Estimates for ideal, clean interfaces

NbN (10-10) [P-6m2]/Na (110) [Im-3m] stack by ML-estimated r2SCAN+rVV10 => interface separation energy 1.38 J/m2
MoO3 (100) [Pnma]/WS2 (0001) [P63/mmc] stack by ML-estimated r2SCAN+rVV10 => interface separation energy 0.25 J/m2